Approximate values: calculated results with some random noise added.

For Hf hopping between interstitial positions in garnet Y3Al5O12 (q=+2), the migration barrier in all three dimensions at the approximate r²SCAN level of theory is about 2.5 eV.
For a system consisting of Li hopping between interstitial positions in monoclinic ZrO2 (q=+1), the approximate HSE migration barrier in the (1 0 0) plane is about 1.3 eV.
The approximate r²SCAN data give the migration barrier in all three dimensions for Pt hopping between interstitial positions in tetragonal SrTiO3 (q=+2) as 3.63 eV.
Going by approximate HSE, the migration barrier in the (0 0 1) plane for Au migration by the interstitial mechanism in AlN (P63mc, wurtzite, charge +1) should be 0.60 eV.
The predicted migration barrier in all three dimensions for S hopping between interstitial positions in tetragonal SrTiO3 (q=0), using approximate HSE, is about 0.36 eV.
The approximate HSE functional places the migration barrier in the (0 0 1) plane for P hopping between interstitial positions in wurtzite ZnO (q=+3) (remark: In r2SCAN a form with the displaced host atom further from the guest, or the host further rearranged, lies up to 0.3 eV below the lowest compact form; At the lowest form or the saddle a carrier is only weakly bound, and spreads over much of the supercell) at about 1.35 eV.
Here the migration energy along [0 0 1] for Mo migration by the interstitial mechanism in Al2O3 (R-3c, corundum, charge +2, unpaired electrons: 2) (remark: 1 of the search's elastic bands or relaxations gave no result, which could hide a lower path) is given by approximate HSE as about 3.27 eV.
In approximate HSE, the migration barrier in all three dimensions associated with Cl hopping between interstitial positions in bixbyite Sc2O3 (q=-1) (remark: In r2SCAN a form with the displaced host atom further from the guest, or the host further rearranged, lies up to 0.6 eV below the lowest compact form) is 2.1 eV.
